Surrogate-model predictions

| formula | functional | remark | result |
|---|---|---|---|
| La(111) on Ti-ended Ti2GaC(0001) (211 MAX structure) | ML-estimated r2SCAN+rVV10 | this method has passed no lab check, and failed one on pairs that react | reversible work per unit area to separate the interface into two free surfaces 2.76 J m-2 |
| orthorhombic YGe (010) deposited on FeB-type ZrGe (001) | ML-estimated r2SCAN+rVV10 | - | work per unit area to separate the interface into two free surfaces 2.11 J m-2 |
| Cmce Ba2PdF6(100) on Pnma CaTiO3(010) | ML-estimated r2SCAN+rVV10 | - | work per unit area to separate the interface into two free surfaces 1.27 J m-2 |
| rosiaite-type PbSb2O6 (11-20) deposited on orthorhombic YAlO3 (110) | ML-estimated r2SCAN+rVV10 | - | work per unit area to separate the interface into two free surfaces 2.3 J m-2 |
| tetragonal AgInS2 (110) deposited on cubic CrN (100) | ML-estimated r2SCAN+rVV10 | - | work per unit area to separate the interface into two free surfaces 0.86 J m-2 |
| Pm-3m LaZn(100) on Fd-3m LaMg2(100) | ML-estimated r2SCAN+rVV10 | - | work per unit area to separate the interface into two free surfaces 2.06 J m-2 |
| tetragonal AuI (001) deposited on tetragonal TmOI (001) | ML-estimated r2SCAN+rVV10 | - | work per unit area to separate the interface into two free surfaces 0.19 J m-2 |
| cubic ZrRu (110) deposited on rhombohedral TlBiTe2 (0001) | ML-estimated r2SCAN+rVV10 | this method failed a lab check: work of separation | work per unit area to separate the interface into two free surfaces 1.64 J m-2 |
| tetragonal SrGa4 (112) deposited on orthorhombic Zn2SnO4 (001) [spinel (100)] | ML-estimated r2SCAN+rVV10 | this method failed a lab check: work of separation | work per unit area to separate the interface into two free surfaces 1.79 J m-2 |
| L12 NbIr3 (110) deposited on orthorhombic LaGaO3 (001) | ML-estimated r2SCAN+rVV10 | this method failed a lab check: work of separation | work per unit area to separate the interface into two free surfaces 2.46 J m-2 |
| L12 NbIr3 (111) deposited on trigonal HfTe2 (0001) | ML-estimated r2SCAN+rVV10 | - | work per unit area to separate the interface into two free surfaces 1.17 J m-2 |
| hexagonal Zr5Al3C (10-10) deposited on cubic LaRh2 (100) | ML-estimated r2SCAN+rVV10 | - | work per unit area to separate the interface into two free surfaces 3.68 J m-2 |